{"compound": "orthorhombic Mg₆Zn₅In", "space_group": "Cmmm", "method": "ML-r²SCAN", "reflectivity (450 nm) [%]": 77.7}
{"compound": "tetragonal SrMgIn₆", "space_group": "P4/mmm", "method": "ML-r²SCAN", "reflectivity (450 nm) [%]": 72.4}